Cu₃PaCa₈Ba₂Te₁₄ (P4̄3m, No. 215) was studied in ML-r2SCAN+rVV10, where its mh* equals 2.2 mₑ.